Machine-learning estimates, not calculations

crystal, method, remark, work of separation [J/m²]
Fd-3m LaMg2(100) on Pm-3m BaZrO3(100), ML-r2SCAN+rVV10, this method failed a lab check: work of separation, 1.83
HfTe3(001)/Sr2TiO4(001), ML-r2SCAN+rVV10, this method failed a lab check: work of separation, 0.49
CuZn(110) on Al2O3(100) (β-gallia structure), ML-r2SCAN+rVV10, this method failed a lab check: a work of adhesion's change between two substrates, 0.48
hexagonal C(0001)/ZrGe2(021), ML-r2SCAN+rVV10, -, 0.41
Fm-3m Cu(100) on I-42d CuGaS2(110), ML-r2SCAN+rVV10, this method failed a lab check: work of separation, 1.46
TaGe2(10-10)/Ta2Se(001), ML-r2SCAN+rVV10, -, 1.08
Y2BiO2(001)/SrSnO3(010), ML-r2SCAN+rVV10, this method failed a lab check: work of separation, 3.29
HgIn(11-20)/NbP(001), ML-r2SCAN+rVV10, -, 2.7